# Output of a DFT surrogate for materials that may not exist (not calculations)

crystal; symmetry; method; ΔH_f [eV atom⁻¹]
Ba16Ag15SiP15Te; No. 38; ML-HSEsol; -0.87